Machine-learning estimates, not calculations

AuZn(110) covered by Ta2C(01-11) by surrogate r2SCAN+rVV10 → work of separation 2.81 J/m²
CdF2(111) covered by Mo2N(101) by surrogate r2SCAN+rVV10 (remark: this method failed a lab check: work of separation) → work of separation 1.77 J/m²
ZrC(100) covered by NbAs(001) by surrogate r2SCAN+rVV10 → work of separation 5.24 J/m²
tetragonal YSi2(103) covered by Pd(100) by surrogate r2SCAN+rVV10 → work of separation 4.48 J/m²